rhombohedral V2Sn3RhPbCl5 (R-3m)
functional: ML-r²SCAN+rVV10 shifted to the HSE06 gap
direct absorption coefficient at 589 nm: 17.7 per μm

rhombohedral MgAl4VO8 (R3m)
functional: ML-r²SCAN+U shifted to the HSE06 gap
direct absorption coefficient at 589 nm: 0.0 per μm

monoclinic Cu2TiSi4O12 (C2/m)
functional: ML-r²SCAN+U shifted to the HSE06 gap
direct absorption coefficient at 589 nm: 0.0 per μm

orthorhombic Ba3CdTi2O8 (P212121)
functional: ML-r²SCAN shifted to the HSE06 gap
direct absorption coefficient at 589 nm: 0.0 per μm